Estimated by a model fitted to DFT

{"compound": "monoclinic HfO2", "system": "Li_Hf-Na_Hf pair", "method": "ML-predicted HSE06", "remark": "shallow levels aren't counted", "E(0/-1) − E_VBM [eV]": 0.94}
{"compound": "4H-SiC", "space_group": "P63mc", "system": "1NN complex of Ge at a site normally held by Si with the Br-on-C substitution", "method": "ML-estimated HSE06", "charge-conserving binding energy for Br_C(-1) + Ge_Si(0) → Br_C–Ge_Si(-1) [eV]": 0.08}